Ba3WO6 in Fm-3m
functional: ML-DFT (r2SCAN)
electronic permittivity by r2SCAN: 4.2

TlSb(SO4)2 in P-3
functional: ML-DFT (r2SCAN)
electronic permittivity by r2SCAN: 3.2

ZnScAlS4 in Imma
functional: ML-DFT (r2SCAN)
electronic permittivity by r2SCAN: 6.4

Ca15OsO16 in Cmcm
functional: ML-DFT (r2SCAN)
electronic permittivity by r2SCAN: 3.8

K3Tm(PO4)2 in P2_1/m
functional: ML-DFT (r2SCAN)
electronic permittivity by r2SCAN: 2.7

Nd2SnO5 in Pnma
functional: ML-hybrid DFT (HSE06)
electronic permittivity: 3.9

In2Te2O7 in C2/m
functional: ML-hybrid DFT (HSE06)
electronic permittivity: 4.1

Rb3Na2AuSb2 in R-3m
functional: ML-hybrid DFT (HSE06)
electronic permittivity: 6.6

Na3ZnGaAg6F14 in Fdd2
functional: ML-hybrid DFT (HSE06)
electronic permittivity: 2.5

TiO(TeO3) in Pc
functional: ML-DFT (r2SCAN)
electronic permittivity by r2SCAN: 5.5

AlTaO4 in C2/m
functional: ML-r2SCAN+rVV10 and HSE06
electronic permittivity: 3.5

K2MgCr2O8 in P-4m2
functional: ML-hybrid DFT (HSE06)
electronic permittivity: 2.7